ML estimates for real and hypothetical materials (not simulated directly).

| Formula | Symmetry | Theory | Static dielectric constant κ |
|---|---|---|---|
| Al3Cu2AgTe3S3 | I212121 | ML-r²SCAN | 10 |
| CdAg3BiH2F10 | P-1 | ML-r2SCAN+U and HSE06 | 11 |